Compound & Symmetry & System & Theory & Estimated surface gap [eV] \\
\hline
(2 0 -1)-oriented ordered Rb1.5Na0.5NpSe3 surface & C2/m & - & ML-r2SCAN+rVV10 & 0.92 \\
(0 0 1)-oriented InAlMoO6 surface & Pbcn & - & ML-r2SCAN meta-GGA & 2.19 \\
C4H4BrRbN2O3 & P21/c & (001) surface & ML-r2SCAN+rVV10 & 3.46 \\
(0 0 1)-oriented Sc2SSe2 surface & Immm & - & ML-r2SCAN+rVV10 & 0.98 \\
(10-10)-oriented CaO surface & P3221 & - & ML-r2SCAN+rVV10 & 2.66 \\
AlO(OH) & I4/m & (0 0 1)-oriented surface & ML-r2SCAN meta-GGA & 5.23 \\
(0 1 1)-oriented EuI2 surface & Pnma & - & ML-r2SCAN+rVV10 & 1.13 \\
(0 2 1)-oriented Sr2HfTe4 surface & Pbam & - & ML-r2SCAN+rVV10 & 0.65 \\